Surrogate-model predictions

a film of Sc3InN(100) on Co2Al9(001) was studied in ML-estimated r²SCAN+rVV10, where its work of separation (WoS) equals 2.99 J/m². Within ML-estimated r²SCAN+rVV10, a film of KMgH3(110) on CuBSe2(101) is found to have a work of separation (WoS) of 1.21 J/m².